1. P-3m1 SnS2(0001) on R-3c LaAlO3(01-12), fit 3: ML-r²SCAN+rVV10 with HSE06 band edges valence band lineup (SnS2 measured from LaAlO3) -0.75 eV
2. bilayer Ti5H2Te4: ML-r²SCAN+rVV10 (remark: this method failed a lab check) ideal work of separation 0.380 J m⁻²
3. Dy2PtIr5 [Pbam]: ML-r2SCAN (remark: 4f levels left out) estimated E_g 0.00 eV
4. glassy Zr0.92Ti0.08O2: ML-r²SCAN+rVV10 (remark: a learned potential made the glass) gravimetric density 5.42 g/cm3